Predictions of a model fitted to DFT for materials that may not exist.

Task: estimate the ML-DD-RSH-CAM result for the point defect V_O in rhombohedral magnesium calcium oxide MgCaO2 (No. 166) (remark: further charges may be stable).
Answer: ε(+/0) − E_v 5.13 eV

Task: estimate the ML-r2SCAN with HSE06 band edges result for the point defect Zn_Ba in orthorhombic barium zinc arsenide BaZn2As2 (No. 62) (remark: further charges may be stable).
Answer: ε(+/0) − E_v 0.01 eV

Q: What does ML-DD-RSH-CAM give for the point defect V_O in cubic barium zirconium tin oxide Ba2ZrSnO6 (No. 225) (remark: further charges may be stable)?
A: The ε(+/0) − E_v is 3.79 eV.

Q: What does ML-r2SCAN+rVV10 with HSE06 band edges give for Cr on In's site in In4As3P (P-43m) (remark: further charges may be stable)?
A: The ε(+/0) − E_v is 0.21 eV.

Task: estimate the ML-HSE result for the point defect H_i in cinnabar-type mercury oxide (remark: further charges may be stable).
Answer: ε(+/0) − E_v 2.22 eV

Q: What does ML-HSE give for the point defect Lu_i in orthorhombic lutetium zirconium oxide Lu2ZrO5 (No. 63) (remark: further charges may be stable)?
A: The ε(+/0) − E_v is 5.34 eV.

Task: estimate the ML-r2SCAN with HSE06 band edges result for the point defect N_S in orthorhombic Rb3BS3 (No. 62) (remark: further charges may be stable).
Answer: ε(+/0) − E_v 0.69 eV

Task: estimate the ML-HSE result for interstitial H in Te2Se (P63mc) (remark: further charges may be stable).
Answer: ε(+/0) − E_v 0.76 eV

Task: estimate the ML-HSE result for the point defect Mn_Ca in monoclinic calcium thiocyanate (No. 15) (remark: further charges may be stable).
Answer: ε(+/0) − E_v 0.29 eV

Q: What does ML-r2SCAN with HSE06 band edges give for the point defect Cl_S in cubic disodium sulfide (No. 225) (remark: further charges may be stable)?
A: The ε(+/0) − E_v is 3.41 eV.

Q: What does ML-r2SCAN with HSE06 band edges give for interstitial O in BaGe(AsO4)2 (C2/m) (remark: further charges may be stable)?
A: The ε(+/0) − E_v is 1.90 eV.

Q: What does ML-HSE give for the point defect H_i in monoclinic potassium tetrathionate (No. 9) (remark: further charges may be stable)?
A: The ε(+/0) − E_v is 2.45 eV.